* monoclinic BaTeF6 (C2/m): ML-r²SCAN estimated electronic band gap 4.52 eV
* amorphous SiO2/HfO2 gate stack with 50% Ca–50% Ra oxide dipole layer: ML-r²SCAN (remark: a learned potential made the glass; this method failed a lab check; the HfO2 is largely crystalline) Vt shift -1.051 V
* trigonal AgLuP2S6 (P-31c): ML-r²SCAN Tr(κL)/3 of the isotopically pure material at 300 K (BTE, r2SCAN functional) 0.91 W/(m·K)
* triclinic K4SiTe4 (P-1): ML-r2SCAN+rVV10 (remark: without LO-TO splitting) maximum zone-center phonon frequency (no LO-TO splitting) 351 cm⁻¹